# A fitted model's guesses for materials that may not exist

Crystal; Theory; Valence offset (film less substrate) [eV]
BaZrO3 (110) deposited on SrCl2 (111); ML-r2SCAN+rVV10 with HSE06 band edges; 0.55
LiNbO2 (0001) deposited on MnO2 (101); ML-r2SCAN+rVV10 with HSE06 band edges; 1.34
P-3m1 SrMg2Sb2(10-11) on I41/a ZrGeO4(001); ML-r2SCAN+rVV10 with HSE06 band edges; 4.79
LaInO3 (110) deposited on SnS (100); ML-r2SCAN+rVV10 with HSE06 band edges; -2.49
I-4 BPO4(100) on P63/mmc MoTe2(0001); ML-r2SCAN+rVV10 with HSE06 band edges; -6.56
SiC2N4 (100) deposited on SrF2 (111), coincidence cell 2; ML-r2SCAN+rVV10 with HSE06 band edges; 2.52
ScAlN2 (010) [wurtzite (10-10)] deposited on AlP (110); ML-r2SCAN+rVV10 with HSE06 band edges; -1.13
AgScSe2 (10-12) deposited on OsP2 (010), coincidence cell 2; ML-r2SCAN+rVV10 with HSE06 band edges; 0.51